Within ML-r2SCAN, the (10-11) surface of Sr9Ca4Si2GeO19 in R-3 is found to have an estimated surface band gap of 2.28 eV.

Within ML-r2SCAN+rVV10, rhombohedral ordered In<sub>2</sub>Ge<sub>0.25</sub>Si<sub>0.75</sub>S in R-3m is found to have a real relative permittivity (n² − k²) at 633 nm of 11.8.

Within ML-r2SCAN, rhombohedral Sc<sub>3</sub>Cr<sub>2</sub>Mn<sub>7</sub> intermetallic in R-3m is found to have a ħω_p,min of 1.68 eV.

Ir2Sn9 in Pc was studied in ML-r2SCAN, where its maximum plasma frequency equals 3.24 eV.

orthorhombic Cr<sub>2</sub>PtB<sub>2</sub> (chromium platinum boride) in Cmcm was studied in ML-r2SCAN, where its elastic constant C<sub>33</sub> equals 330 GPa.

aluminogermanate sodalite Al<sub>3</sub>ClGe<sub>3</sub>Na<sub>4</sub>O<sub>12</sub> (for T = 300 K) was studied in ML-r2SCAN, where its median relaxation time of heat-carrying phonons equals 26.0 ps.

trigonal Tm<sub>2</sub>O<sub>2</sub>S(0001) with a SiO<sub>2</sub>(101) (P4<sub>1</sub>2<sub>1</sub>2) overlayer was studied in ML-r2SCAN+rVV10 with HSE06 band edges (remark: 4f levels left out), where its conduction band offset (SiO<sub>2</sub> relative to Tm<sub>2</sub>O<sub>2</sub>S) equals 1.00 eV.

Ba7BiSe5 in Cmcm was studied in ML-r2SCAN+rVV10, where its theoretical density equals 5.18 g cm⁻³.

cubic Mg<sub>2</sub>HfO<sub>4</sub> (magnesium hafnium oxide) in Fd-3m was studied in ML-r2SCAN+U shifted to the HSE06 gap, where its direct optical absorption onset E<sub>onset</sub> at 1 μm⁻¹ equals 6.43 eV.

trigonal Bi<sub>2</sub>Pt<sub>2</sub>Sb in P-3m1 was studied in ML-r2SCAN+rVV10, where its resistivity–mean free path product (ρλ) equals 15.3 ×10⁻¹⁶ Ω m².

CoSnSi2 in P-3m1 was studied in ML-r2SCAN, where its cohesive energy per atom equals 4.42 eV/atom.

KNaPtTe2 in Cmc21 was studied in ML-r2SCAN+rVV10, where its effective electron mass in the c direction equals 1.17 mₑ.

Within ML-r2SCAN, Zr2Ir2Co in Cmmm is found to have an elastic constant C<sub>66</sub> of 81.0 GPa.

orthorhombic Sr<sub>8</sub>La<sub>4</sub>In<sub>2</sub>Au<sub>3</sub> intermetallic in C222<sub>1</sub> was studied in ML-r2SCAN, where its DOS at E<sub>F</sub> equals 0.80 per eV per atom.

Within ML-r2SCAN, tetragonal Ca<sub>2</sub>RhAgN (calcium rhodium silver nitride) in P4/mmm is found to have a real relative permittivity (n² − k²) at 633 nm of -3.6.

Within ML-r2SCAN, orthorhombic Fe<sub>3</sub>PtAu<sub>2</sub> intermetallic in Cmmm is found to have an imaginary part of the dielectric constant due to interband transitions at 3 eV of 12.0.

tetragonal RhPtCu<sub>4</sub> intermetallic in P4/mmm was studied in ML-r2SCAN, where its CIELAB lightness equals 84.2.

Within ML-r2SCAN, orthorhombic Pd<sub>3</sub>Te (palladium telluride) in Immm is found to have a cell volume per atom of 17.3 Å^3/atom.

tetragonal Rb<sub>2</sub>ZrP<sub>2</sub> (rubidium zirconium phosphide) in P-4m2 was studied in ML-r2SCAN+rVV10, where its cohesive energy per atom equals 3.73 eV/atom.

Al5ZrZn6 in Cmmm was studied in ML-r2SCAN, where its imaginary part of the dielectric constant due to interband transitions at 1.25 eV equals 47.1.

Within ML-r2SCAN, cubic Sc<sub>3</sub>SnN (scandium tin nitride) in Pm-3m is found to have an optical reflectivity R at 650 nm of 41.3 %.

Within ML-r2SCAN+U, monoclinic CaGe<sub>2</sub>NiO<sub>6</sub> in C2/c is found to have a largest local spin moment inside an integration sphere of 1.75 Bohr magnetons.

Sm4Ta2O11 in P-1 was studied in ML-r2SCAN, where its mean longitudinal optical phonon energy equals 69.5 meV.

tetragonal Br<sub>2</sub>MoO<sub>2</sub> in I4 was studied in ML-r2SCAN and r2SCAN+rVV10, where its refraction index equals 2.35.